Crystal	Space group	Case	Functional	Remark	E(1+/0) - E_VBM [eV]
PbZnO2	Pnnm	Pb on Zn's site	ML-DD-RSH-CAM	further charges may be stable	1.31